# ML estimates for possibly hypothetical materials (not calculations)

With ML-r²SCAN, we obtain for amorphous S71Y29 oxide (remark: a learned potential made the glass) a formation energy of -2.57 eV/atom.
Calculations on VNCl4 (P-1, triclinic) with ML-HSE06 yield an estimated band gap of 2.63 eV.
Calculations on amorphous Zn46Hf32Mg18In4 oxide with ML-r²SCAN+rVV10 (remark: a learned potential made the glass) yield a Young's modulus of 115 GPa.
With ML-PBEsol, we obtain for Ba2AuGe (P21/m) a formation energy of -0.61 eV/atom.
Calculations on Ag7Mg(P2O7)4 (C2) with ML-HSE06 yield an estimated band gap of 1.52 eV.
Calculations on amorphous Sn60Ga32Si8 oxide with ML-r²SCAN+rVV10 (remark: a learned potential made the glass) yield a density of 5.91 g/cm³.
With an ML model of a dielectric-dependent hybrid + SOC, we obtain for the PbTiO3–KTaxNb1−xO3 (x = 0.5) heterointerface, pseudomorphic on SrTiO3(001) (remark: this method failed a lab check) an electron barrier from the first layer into the second of -0.25 eV.
Calculations on KLiSrCl4 (P21/m, monoclinic) with ML-r²SCAN+rVV10 yield a hole mass of 1.94 m_e.
With ML-r²SCAN+rVV10, we obtain for Cs2K2CaMgCl8 (I4/mmm) an estimated band gap of 5.49 eV.
With ML-r²SCAN+U, we obtain for the neutral Va_S defect in SGeO4 (Cmmm, orthorhombic) (under sulfur-rich conditions) a formation energy of 2.65 eV.
Calculations on SrFe3(MoO3)4 (R3) with ML-HSE06 yield an estimated band gap of 1.26 eV.
With ML-r²SCAN, we obtain for Ti3NbO6 (R3) a formation energy of -2.99 eV/atom.